Estimates, from a fitted model

Table. ML-estimated fundamental band gap [electron-volts].
Rb0.1Tl1.9CdSiTe4 1.1
SrHfAgO3 3.5
Bi0.01Yb0.99MoO4Cl 3.1
Cs3P0.97As0.03W3O13 3.3
V5InTe2O18 2.7
KMnAs0.9P0.1 (P4/nmm) 1.0
Br4C2Cd2S3 3.3
Al0.45Cd0.41Sb0.59Te0.55 1.3
Ba2GaAgSe4 2.0
In2FeS3.33Se0.67 1.3
Sm0.99Eu0.01FeO3 2.1
Sr2Co6H4O13 1.5
CuCdC4Se4N4 2.7
CuVO 1.3
Mg2SbN3 2.8
Ca2PbO3.92Cl0.08 2.9